Predictions of a model fitted to DFT for real and hypothetical materials (not simulated directly):

Ta3Ir/amorphous HfSiO4 stack; ML-r²SCAN (remark: a learned potential made the glass; this method failed a lab check); Φ_m,eff: 4.16 eV
Be4HgTeSe3 (space group #156), at 300 K; ML-r²SCAN; lattice thermal conductivity without isotope scattering: 15.7 W m⁻¹ K⁻¹
a-Ta2O5–La2O3–SiO2 (73.1 mol% Ta2O5, 12 mol% La2O3, 14.8 mol% SiO2); ML-r²SCAN with HSE06's shift (remark: a learned potential made the glass; this method failed a lab check); predicted Tauc gap: 4.78 eV
Zn2GaO5B (space group #55), at 300 K; ML-r²SCAN; lattice thermal conductivity without isotope scattering: 5.7 W m⁻¹ K⁻¹
a-Y2O3–Al2O3–SiO2 (62.5 mol% Y2O3, 16.1 mol% Al2O3, 21.4 mol% SiO2); ML-r²SCAN (remark: a learned potential made the glass); predicted band gap including tail states: 4.24 eV
NaNbO3/Sr0.5Pb0.5SnO3 heterojunction on NdScO3(001); an ML model of a dielectric-dependent hybrid with spin–orbit coupling (remark: this method failed a lab check); conduction band discontinuity ΔE_c (positive if higher in Sr0.5Pb0.5SnO3): 0.63 eV
Mn3Ca/amorphous HfO2 stack; ML-r²SCAN (remark: a learned potential made the glass; this method failed a lab check); Φ_m,eff: 3.26 eV
La8PTe4S3 (space group #166), neutral tellurium vacancy (V_Te), Te-rich; ML-r²SCAN+rVV10; energy of formation: 4.39 eV
Fm-3m Al(110) on R-3m RbHoS2(10-11); ML-r²SCAN+rVV10 with HSE06 band edges (remark: this method failed a lab check; 4f levels left out); n-SBH: 0.56 eV
amorphous Ga89Zn7Se4 oxide; ML-r²SCAN (remark: a learned potential made the glass); static relative permittivity ε_r: 11.2
AlCuAs2(001) slab (space group #113); ML-r²SCAN+rVV10; surface formation energy: 0.70 J/m²
Ga2CuCo (space group #225); ML-GGA-PBEsol; bulk resistivity at room temperature: 12.3 μΩ cm
TiO2(101) (I4_1/amd)/vacancy-ordered double perovskite Cs2ZrCl6(110) interface, coincidence cell 2; ML-r²SCAN+rVV10 with HSE06 band edges; valence band discontinuity ΔE_v (positive if higher in TiO2): -0.11 eV
SnCu3O4(101) slab (space group #1); ML-r²SCAN+rVV10; work function Φ: 5.11 eV
MgLiAsO4 (space group #1); ML-r²SCAN; valence-band hole effective mass: 6.8 m_e
Ag3OsLa (space group #107); ML-PBEsol with spin–orbit coupling; bulk resistivity at room temperature: 28.8 μΩ cm